ZnGa2GeN4 (No. 6) by ML-r2SCAN → directionally averaged lattice thermal conductivity κl at room temperature for a monoisotopic composition (Peierls–Boltzmann equation, r2SCAN) 80 W/m·K
Ge2MoO6 (C2/m) by ML-r2SCANh → total (electronic + ionic) dielectric constant 18
Ca4Al4Ga4Ge5Pt5 (No. 36) by ML-r2SCAN → ΔEf -0.8 eV per atom
Na2LaReN4 (No. 31) by ML-r2SCAN → valence-band hole effective mass 4 m_0